The following values are all machine-learning estimates of the named functional's results, rather than calculations or measurements. Some random noise has been added.

We consider an interstitial tungsten atom at the boundary between Si(111) and a film of TiB₂ (remark: an idealized interface), for which the ML-estimated DFT-r2SCAN interfacial segregation energy is -2.7 eV.
System: the C_i defect at the interface between NiSi₂ and SiGe(100) (remark: an idealized interface); functional: ML-estimated DFT-r2SCAN; segregation energy per atom (most stable interface position minus a position inside the semiconductor): -1.5 eV.
Property: best-site segregation energy; system: a single niobium interstitial in the interfacial region of Pt₂Ge/Si(111) (remark: an idealized interface); ML-estimated DFT-r2SCAN value: about -1.7 eV.
Based on ML-estimated DFT-r2SCAN, the minimum segregation energy (interface minus semiconductor interior, at the most favourable site) for substitutional gallium at the buried interface of TaIr₃-covered Si(110) (remark: an idealized interface) is estimated at -1.0 eV.
If you need the segregation energy (energy change on moving the dopant from inside the semiconductor to its most stable interface site) for an interstitial palladium atom at the interface that Ge(100) forms with Mo (bcc) (remark: an idealized interface), ML-estimated DFT-r2SCAN gives -1.46 eV.
ML-estimated DFT-r2SCAN segregation energy (minimum dopant energy over interface sites minus its energy within the semiconductor) for a substitutional magnesium atom located at the SiGe(110)/Ru₂Si (Co2Si type) boundary (remark: an idealized interface): about -2.2 eV.
Our ML-estimated DFT-r2SCAN estimate of the minimum segregation energy (interface minus semiconductor interior, at the most favourable site) for arsenic at a site normally held by Si in the interfacial region of a-Si₀.₇Ge₀.₃O₂/Si(100) (remark: an idealized interface; a learned potential made the glass) is -0.7 eV.
If ML-estimated DFT-r2SCAN is used for the Mo_i defect at the buried interface of a-Hf₀.₆Mg₀.₄O₁.₆-covered Si(100) (remark: an idealized interface; a learned potential made the glass), the resulting best-site segregation energy is about 0.0 eV.
ML-estimated DFT-r2SCAN predicts the segregation energy for a single boron interstitial at the interface between CaGe (CrB type) and Si(100) (remark: an idealized interface) to be -2.8 eV.
When a single boron interstitial at the junction of Ir and SiGe(110) (remark: an idealized interface) is treated with ML-estimated DFT-r2SCAN, the segregation energy per atom (most stable interface position minus a position inside the semiconductor) is -2.3 eV.
At the ML-estimated DFT-r2SCAN level, the segregation energy (best interface site versus semiconductor bulk, negative values favour pile-up) for an interface between ZrSi₂ and SiGe(110) containing tin substituting for Si (remark: an idealized interface) is -0.46 eV.
